Formula & Method & Remark & n-type Schottky barrier [eV] \\
\hline
Ni(100)/Ba$_2$OS(001) (P4/nmm) & ML-r2SCAN+rVV10 with HSE06 band edges & this method failed a lab check & 0.30 \\
LaSe(100)/GaSe(0001) (P6$_3$/mmc), fit 2 & ML-r2SCAN+rVV10 with HSE06 band edges & this method failed a lab check & 0.30 \\
YP(100)/CsAgO(110) & ML-r2SCAN+rVV10 with HSE06 band edges & this method failed a lab check & 0.29 \\
Nb$_4$O$_5$(201)/MgTe(10$\bar{1}$0) & ML-r2SCAN+rVV10 with HSE06 band edges & this method failed a lab check & 1.46 \\
FePt(001)/CaAgAs(10$\bar{1}$0) & ML-r2SCAN+rVV10 with HSE06 band edges & this method failed a lab check & -0.01 \\
Cu(100)/YCuO$_2$(10$\bar{1}$0), fit 2 & ML-r2SCAN+rVV10 with HSE06 band edges & this method failed a lab check & 1.87 \\
Ag$_3$Sn(001)/BaSiO$_3$(001) & ML-r2SCAN+rVV10 with HSE06 band edges & this method failed a lab check & 2.74 \\
Gd$_2$BiO$_2$(001)/WSe$_2$(0001) & ML-r2SCAN+rVV10 with HSE06 band edges & this method failed a lab check; 4f levels left out & 0.50 \\